Estimates, from a fitted model

Li₂UMo₂S₁₀ has an ML-estimated average atomic volume of approximately 24 Å³.